Estimated by a model fitted to DFT

{"compound": "HfO2", "space_group": "P21/c", "system": "C migration by the vacancy mechanism, monoclinic, on O's site, paired with a vacancy of O, charge -2", "method": "estimated DFT-r2SCAN", "migration barrier [eV]": 3.24}